Learned estimates of DFT results for materials that may not exist

crystal, space group, theory, result
Zn4Ta3Li3O13, "C2, no. 5", ML-r²SCAN, electron effective mass 0.9 electron masses
V9Ge4B8, "P222, no. 16", ML-r²SCAN, shear modulus 166 GPa